# Learned estimates of DFT results for possibly hypothetical materials (not first-principles results)

[ML-r²SCAN] LaThNiAuSi2 (P3m1): bulk modulus = 108 GPa
[ML-r²SCAN] NiPt5Sb (P4/mmm): formation energy = -0.17 eV per atom
[ML-r²SCAN] Nb2PSe2 (P63/mmc): predicted band gap = 0.00 eV
[an ML model of a dielectric-dependent hybrid + spin-orbit coupling] K0.5Ag0.5NbO3/Ba0.5Pb0.5SnO3 interface, coherently strained to (001)-oriented GdScO3 (remark: this method failed a lab check): electron barrier from the first layer into the second = 0.26 eV
[ML-r²SCAN] AgCuIn2Sn2S8 (Imm2): static dielectric constant = 13.8
[ML-r²SCAN] CaGa2SnO6 (P-1): hole mass = 5.1 m_e
[ML-r2SCAN+rVV10] Tl2ZnTe2 (P42/mcm): formation energy = -0.38 eV per atom
[ML-r2SCAN+rVV10 with HSE06 band edges] P21/c Bi2O3(010) on P41212 SiO2(001): valence offset (film less substrate) = 2.69 eV
[ML-HSE06 + spin-orbit coupling] AlAs0.6875P0.3125/Si0.3125Ge0.6875 interface, coherently strained to (001)-oriented Si (remark: this method failed a lab check): hole barrier from the first layer into the second = -1.05 eV
[ML-r²SCAN] Y2Hf2Sc2H2O9 (P4/nmm) (remark: without LO-TO splitting): highest zone-center phonon frequency = 1682 cm⁻¹
[ML-r2SCAN+rVV10] amorphous LaAlON (21.5 at.% La, 19.1 at.% Al, 56.4 at.% O and 3 at.% N) (remark: a learned potential made the glass): density = 5.07 g/cm³
[ML-RPBE] (11-20) magnesium hafnate surface (R3c): adsorption energy of HCOO by RPBE = -0.63 eV
[ML-r2SCAN+rVV10] Gd3AlO6 (P-1): shear modulus = 61 GPa
[ML-DD-RSH-CAM] SrZr4(AsO4)6 (R-3), N_{O} defect (remark: further charges may be stable): transition level above valence band (0/-1) = 4.68 eV
[ML-r²SCAN] AcGaF6 (R-3): shear modulus = 33.5 GPa
[ML-r2SCAN+rVV10 with HSE06 band edges] Pd(111)/LiNbO3(11−20) stack: electron barrier = 1.40 eV
[ML-r²SCAN] CaPd5Sn (P4/mmm), neutral Pd vacancy, Pd-rich: formation energy = 0.90 eV
[ML-r²SCAN] (10-14) Tm3Ir3Sn8 surface (R-3): work function = 4.03 eV
[ML-r2SCAN+rVV10 with HSE06 band edges] I41/amd TiO2(112) covered by Fm-3m K2S(110): valence offset (film less substrate) = 1.97 eV
[ML-r²SCAN] La2Ni2Pd (P4/mbm): formation energy = -0.41 eV per atom
[an ML model of a learned potential] amorphous Te–Se (69 at.% Te and 31 at.% Se): density = 5.45 g/cm³
[ML-HSE06] cadmium tin arsenide (I-42d), v_{Sn} defect (remark: further charges may be stable): transition level above valence band (+1/0) = 0.18 eV
[ML-r2SCAN+rVV10 with HSE06 band edges] I-42d CuGaS2(110) covered by P-4m2 AlInAs2(100) [zincblende (110)]: valence offset (film less substrate) = 0.44 eV
[ML-r²SCAN] AuZn/SiGe(110) contact: interface energy = 0.76 J/m²
[ML-r2SCAN with HSE06 band edges] MgZnAsF (P4/nmm), As on F's site (remark: further charges may be stable): transition level above valence band (+1/0) = 0.48 eV
[ML-r2SCAN+rVV10] SiCCu2Cl3 (P21/c): mean electron effective mass = 2.03 electron masses
[ML-r²SCAN] (100) Dy2Zr2O7 pyrochlore surface (remark: 4f levels left out): ionization potential = 5.22 eV
[an ML model of a learned potential] amorphous Ge8Ga12Te69S11: density = 5.22 g/cm³
[ML-HSE06] amorphous Ge–As–Te–Se (19 at.% Ge, 44 at.% As, 8 at.% Te and 29 at.% Se) (remark: a learned potential made the glass): predicted gap without tail states = 1.74 eV
[ML-r²SCAN] lithium digermanate (Ccc2): mean electron effective mass = 0.49 electron masses
[ML-r²SCAN] aluminum (P63/mmc), dilute limit of Ge doping: heat of solution from its element = 0.69 eV
[ML-r2SCAN+U] AlWO4 (P21/c), at a temperature of 300 K: isotopically pure lattice thermal conductivity = 17.3 W/(m K)